Estimates for ideal, clean interfaces

Formula; Method; Remark; Interfacial work of separation [J/m²]
Cu (001) on a B-terminated NbB2 (0001) substrate; surrogate r2SCAN+rVV10; this method has passed no lab check, and failed one on pairs that react; 3.47
Be (0001) on a TiSi (110) substrate; surrogate r2SCAN+rVV10; this method has passed no lab check, and failed one on pairs that react; 2.46
Al (111) on a LaAlO3 (10−10) substrate; surrogate r2SCAN+rVV10; this method failed a lab check: a work of adhesion's change between two substrates; 1.05
Fd-3m PrMg2(100) on Fd-3m Ti2C(100); surrogate r2SCAN+rVV10; -; 2.4
TaIr3 (110)/V6Si5 (011); surrogate r2SCAN+rVV10; -; 4.89
YPd3 (110)/AgAlSe2 (101); surrogate r2SCAN+rVV10; this method failed a lab check: work of separation; 1.74
P42/mnm GeO2(110) on R3c Ag3AsS3(11-20); surrogate r2SCAN+rVV10; -; 0.75
InTaO4 (110)/NaBr (110); surrogate r2SCAN+rVV10; -; 0.48